Estimates from a network trained on simulations

| Formula | Space group | Functional | Longitudinal wave velocity [km s⁻¹] |
|---|---|---|---|
| Ru8CO3 | C2/m, #12 | ML-r²SCAN | 6.19 |
| Y4Pd12Ga | P3121, #152 | ML-r²SCAN | 4.39 |
| Mn3Ba2HfO9 | P-3m1 | ML-r2SCAN+U | 6.62 |
| Ca2RhGa8 | P4/mmm, #123 | ML-r²SCAN | 4.60 |
| Sr2VCuRuPt | P-62m, #189 | ML-r²SCAN | 3.86 |
| CaIn2 | P31 | ML-r²SCAN | 3.88 |
| Co5CuAl2 | I4/mmm, #139 | ML-r²SCAN | 6.42 |
| LaAgInGa2 | I-4m2, #119 | ML-r²SCAN | 4.28 |
| Ac2Nb3Cr3Ni2 | P63/mcm, #193 | ML-r²SCAN | 4.10 |
| Sc6PtAg2 | C2/m, #12 | ML-r²SCAN | 4.57 |
| CaTi2Pt2 | I4/mmm, #139 | ML-r²SCAN | 4.53 |
| Mg2CAl5B2 | P4/mbm | ML-r²SCAN | 9.03 |
| Sc2Ga4Co2PtRh7 | P4/mmm | ML-r²SCAN | 5.40 |
| Y5Nb3Si2Te2S3 | Cmce, #64 | ML-r²SCAN | 5.40 |
| CaZnAl3 | F-43m, #216 | ML-r²SCAN | 6.24 |
| RuRh2Pt | P4/mmm | ML-r²SCAN | 5.84 |
| C7H4CoO2S | C2/c, #15 | ML-r2SCAN+rVV10 | 3.72 |
| Mg2Be2CdTe3S2 | P-1, #2 | ML-r2SCAN+rVV10 | 4.43 |
| YPt3In2 | P-3m1, #164 | ML-r²SCAN | 3.63 |
| Rh4NiZn | P4/mmm, #123 | ML-r²SCAN | 5.72 |
| Ti4V8InBi3As2C6 | P1, #1 | ML-r²SCAN | 5.10 |
| Ca2BaP2 | Cmc21, #36 | ML-r²SCAN | 4.78 |
| CoNiPd2 | P-6m2 | ML-r²SCAN | 5.13 |
| CaCoAgP | P4/nmm, #129 | ML-r2SCAN+rVV10 | 4.55 |